1. RbNaNpTe3 (P-1, triclinic): ML-r²SCAN and r²SCAN+rVV10 ε_s 11.4
2. Al2In4S3O6(010) slab (Cmc21, orthorhombic): ML-r²SCAN+rVV10 ionization potential 6.63 eV